# Predictions of a model fitted to DFT for materials that may not exist (not calculations)

Compound & Space group & Theory & Ideal PCE at 0.5 μm absorber thickness (direct transitions only) [%] \\
\hline
HgPuI$_3$Cl$_3$ & C222$_1$, #20 & ML-r²SCAN+rVV10 shifted to the HSE06 gap & 27.2 \\
minrecordite CaZnC$_2$O$_6$ & - & ML-r²SCAN+rVV10 shifted to the HSE06 gap & 0.0 \\
UCuCsSe$_3$ & Cmcm, #63 & ML-r²SCAN shifted to the HSE06 gap+SOC & 19.6 \\
SnMn$_6$O$_{12}$ & Pna2$_1$, #33 & ML-r²SCAN+U shifted to the HSE06 gap & 17.9 \\
Ag$_2$Y$_2$OS$_3$ & P2$_1$, #4 & ML-r²SCAN shifted to the HSE06 gap & 6.0 \\
Bi$_5$Ag$_3$La$_3$NaCs$_2$ & P2$_1$/c, #14 & ML-r²SCAN shifted to the HSE06 gap & 13.7 \\
KHPuBr6 & P-31c & ML-r²SCAN+rVV10 shifted to the HSE06 gap & 18.1 \\
HgCuZn$_3$Be$_{15}$C$_4$O$_{28}$ & P1, #1 & ML-r²SCAN shifted to the HSE06 gap & 0.2 \\
RuLaCl$_6$ & P2/m, #10 & ML-r²SCAN shifted to the HSE06 gap & 17.4 \\
WMg$_3$N$_4$ & Pmn2$_1$, #31 & ML-r²SCAN shifted to the HSE06 gap & 0.0 \\
Ba3Al2Te6 & C2/c & ML-r²SCAN+rVV10 shifted to the HSE06 gap & 5.9 \\
Sc9Tl3Te5S10 & P21212 & ML-r²SCAN+rVV10 shifted to the HSE06 gap & 15.6 \\
Ca2MnI6 & P-31m & ML-r²SCAN+U+rVV10 shifted to the HSE06 gap & 0.0 \\
ZrTe$_4$MoO$_{13}$ & P2$_1$, #4 & ML-r²SCAN shifted to the HSE06 gap & 0.1 \\
NH$_4$AuZrS$_4$ & I$\bar{4}$, #82 & ML-r²SCAN+rVV10 shifted to the HSE06 gap & 12.4 \\
Ni$_7$Ba$_6$F$_{26}$ & Immm, #71 & ML-r²SCAN+U shifted to the HSE06 gap & 0.0 \\
Ba$_3$RbSbO$_6$ & P$\bar{6}$, #174 & ML-r²SCAN shifted to the HSE06 gap & 0.0 \\
RuErSr$_2$O$_6$ & Fm$\bar{3}$m, #225 & ML-r²SCAN shifted to the HSE06 gap & 5.2 \\
Mn$_2$Li$_4$O$_5$ & Fddd, #70 & ML-r²SCAN+U shifted to the HSE06 gap & 0.4 \\
Sc2CoRuO6 & C2/m & ML-r²SCAN+U shifted to the HSE06 gap & 18.6 \\
Rh$_5$Sm$_3$O$_{12}$ & I$\bar{4}$3m, #217 & ML-r²SCAN shifted to the HSE06 gap & 12.6 \\
Al$_3$Ga$_5$F$_{22}$ & P1, #1 & ML-r²SCAN+rVV10 shifted to the HSE06 gap & 0.0 \\
FeNaF$_4$ & C2/c, #15 & ML-r²SCAN+U shifted to the HSE06 gap & 0.0 \\
TlBS$_3$ & P2$_1$2$_1$2$_1$, #19 & ML-r²SCAN shifted to the HSE06 gap & 6.5 \\